## La3O6Sc (Ia-3, No. 206), O vacancy (V_O)
ML-r2SCAN with HSE06 band edges results
remark: further charges may be stable
(+1/0) thermodynamic transition level above the valence band edge: 3.8 eV

## B12La8Si3 (P-62m, No. 189)
ML-r²SCAN results
modulus of rigidity (G): 61 GPa

## Ag2N2S5Y12 (P-31m, No. 162)
ML-r²SCAN results
bulk modulus B: 82 GPa

## Ag3S2SeTaTe(001) slab (P2_1, No. 4)
ML-RPBE results
RPBE adsorption energy of CH3: 1.5 eV

## GaPtScZr (Amm2, No. 38)
ML-r²SCAN results
formation energy from the elements: -1.0 eV atom⁻¹

## amorphous Se-Sb-Ge (33 at.% Sb and 32 at.% Ge, balance Se)
ML-r2SCAN with HSE06's shift results
remark: a learned potential made the glass; this method failed a lab check
predicted Tauc gap: 0.5 eV

## AlAu2InSe4 (Imma, No. 74)
ML-r2SCAN+rVV10 results
formation energy from the elements: -0.5 eV atom⁻¹

## GaNb5Sn2 (I4/mcm, No. 140)
ML-r²SCAN results
predicted E_gap: 0.0 eV

## Cu9Ge4Sr(001) slab (I4/mcm, No. 140)
ML-RPBE results
RPBE adsorption energy of CO: -0.7 eV

## Ni4SeTe3 (Pm-3m, No. 221)
ML-HSE results
predicted E_gap: 0.0 eV

## MgAg on an In2AsP(001) substrate
ML-r2SCAN with HSE06 band edges results
remark: this method failed a lab check
φBn: -0.2 eV

## N5Co3 (Im-3m)
ML-r2SCAN, quasi-harmonic to first order results
r2SCAN-calculated average linear thermal expansivity at T = 300 K: 9 ×10⁻⁶ K⁻¹

## Sr0.5Ca0.5SnO3/SrTiO3 on LaGaO3(001)
an ML model of a dielectric-dependent hybrid + SOC results
remark: this method failed a lab check
conduction band offset of SrTiO3 with respect to Sr0.5Ca0.5SnO3: -0.5 eV

## ruthenium(0001) bonded to ZrO2-ended barium zirconate (001)
ML-r2SCAN+rVV10 results
remark: this method failed a lab check
work of separation W_sep: 1.4 J/m^2

## Sr2Ca2HfO6 (R-3m), (0001) surface
ML-r²SCAN results
adsorption energy E_ads of O at the r2SCAN level: 2.4 eV

## BeMgSe2 (I-42d, No. 122), temperature: 300
ML-r2SCAN+rVV10 results
direction-averaged phonon thermal conductivity of the isotopically pure crystal at 300 K from the Boltzmann transport equation with r2SCAN: 22 W m⁻¹ K⁻¹